{"compound": "Ba2AgCd2V3O12", "space_group": "I41/acd", "system": "(101) surface", "method": "ML-r2SCAN meta-GGA", "γ_surf [J m⁻²]": 0.74}
{"compound": "Th-Mn-Fe-Au compound Th3Mn4Fe8Au24", "space_group": "I4/mmm", "system": "(111) slab", "method": "ML-r2SCAN meta-GGA", "γ_surf [J m⁻²]": 1.23}